Estimates for ideal, clean interfaces

When Fd-3m Pd13Te3(100) on Cmcm TaB(010) is calculated with ML-r2SCAN+rVV10, the work of separation is 5.46 J m-2. When Im-3m Nb(110) on P63/mmc Ti3Al(10-10) is calculated with ML-r2SCAN+rVV10, the work of separation is 4.08 J m-2.